These calculated values have been blurred a little, so none is exact

approximate hybrid DFT (HSE06) run on monoclinic HfO2 (P21/c), N on O's site next to N on O's site finished: binding energy ((N(O)-N(O))²⁺ formed from N(O)⁰ + N(O)²⁺, energy cost of separating the pair) = 3.74 eV
approximate hybrid DFT (HSE06) run on rhombohedral LaAlO3 (No. 167), vacancy-silicon pair (V(O)–Si(Al)) finished: binding energy (neutral defects, energy cost of separating the pair) = -0.29 eV
approximate hybrid DFT (HSE06) run on alpha-Al2O3, calcium-carbon pair (Ca(Al)–C(Al)) (remark: the host may rearrange around C_Al–Ca_Al(+2)) finished: binding energy ((C(Al)-Ca(Al))²⁺ formed from C(Al)¹⁺ + Ca(Al)¹⁺, energy cost of separating the pair) = 1.19 eV
approximate hybrid DFT (HSE06) run on monoclinic ZrO2, fluorine-fluorine pair (F(i)–F(i)) (remark: F_i can rearrange into a lower defect) finished: binding energy ((F(i)-F(i))²⁻ formed from F(i)¹⁻ + F(i)¹⁻, energy cost of separating the pair) = -0.22 eV
approximate hybrid DFT (HSE06) run on wurtzite AlN, zirconium-beryllium pair (Zr(Al)–Be(Al)) finished: binding energy ((Be(Al)-Zr(Al))⁰ formed from Be(Al)¹⁻ + Zr(Al)¹⁺, energy cost of separating the pair) = 0.87 eV
approximate hybrid DFT (HSE06) run on tetragonal SrTiO3 (No. 140), hydrogen-hydrogen pair (H(i)–H(i)) (remark: sensitive to the host's soft mode; the perfect host can distort, which the reference lacks) finished: binding energy ((H(i)-H(i))²⁺ formed from H(i)¹⁺ + H(i)¹⁺, energy cost of separating the pair) = 0.07 eV
approximate hybrid DFT (HSE06) run on wurtzite GaN (P63mc), Zn on Ga's site next to interstitial F (remark: Zn_Ga–F_i can rearrange into a lower defect; F_i can rearrange into a lower defect) finished: binding energy (neutral defects, energy cost of separating the pair) = 1.37 eV
approximate hybrid DFT (HSE06) run on monoclinic HfZrO4 (No. 7), strontium-carbon pair (Sr(Hf)–C(O)), ordered alloy (remark: the host may rearrange around C_O–Sr_Hf(+2); the host may rearrange around C_O(+4)) finished: binding energy ((C(O)-Sr(Hf))²⁺ formed from C(O)⁴⁺ + Sr(Hf)²⁻, energy cost of separating the pair) = 1.42 eV
approximate hybrid DFT (HSE06) run on α-quartz SiO2 (No. 154), germanium-gallium pair (Ge(Si)–Ga(Si)) finished: binding energy ((Ga(Si)-Ge(Si))⁰ formed from Ga(Si)⁰ + Ge(Si)⁰, energy cost of separating the pair) = 0.56 eV
approximate hybrid DFT (HSE06) run on monoclinic InGaZnO4 (No. 10), tin-hafnium pair (Sn(Ga)–Hf(In)), ordered alloy (remark: Hf_In–Sn_Ga(+2) can rearrange into a lower defect) finished: binding energy ((Hf(In)-Sn(Ga))²⁺ formed from Hf(In)¹⁺ + Sn(Ga)¹⁺, energy cost of separating the pair) = -0.11 eV
approximate hybrid DFT (HSE06) run on diamond cubic Si (Fd-3m), Se on Si's site next to interstitial O finished: binding energy ((Se(Si)-O(i))¹⁺ formed from Se(Si)¹⁺ + O(i)⁰, energy cost of separating the pair) = 0.15 eV
approximate hybrid DFT (HSE06) run on h-BN (No. 194), oxygen-magnesium pair (O(N)–Mg(B)) finished: binding energy ((Mg(B)-O(N))¹⁻ formed from Mg(B)¹⁻ + O(N)⁰, energy cost of separating the pair) = 2.51 eV